At the ML-r2SCAN level, Y₃PS₃ (Pnma, orthorhombic) (at T = 300 K) shows a lattice thermal conductivity without isotope scattering of 4.2 W/mK. According to ML-RPBE, a (0001)-oriented surface of In₇Au₆ (R3̄m, rhombohedral) has a hydrogen adsorption energy calculated with the RPBE functional of 0.32 eV. At the ML model of a learned potential level, a-Ga₂₀Ge₄₂Sb₄S₃₄ (at.%) shows a specific mass of 4.17 g/cm3. At the ML-HSE06 level, Al₂CoSiAuS₃ (Pm, monoclinic) shows a predicted band gap Eg of 1.01 eV. At the ML-HSE06 level, Nb₂SnS₉O (Cmc2₁, orthorhombic) shows a predicted band gap Eg of 1.78 eV. At the ML-r2SCAN level, RuZn₃/AlN(0001) shows an interfacial energy γ of 1.77 J/m^2. According to ML-r²SCAN+rVV10, Ir(111) on a CuAl2-type Ta₂Si(101) substrate (remark: this method failed a lab check) has a work of separation (WoS) of 5.41 J/m^2. According to ML-r²SCAN+rVV10, a-Ag₃Sb₉Te₁₁Se₇₇ (at.%) (remark: a learned potential made the glass) has a gravimetric density of 4.87 g/cm3.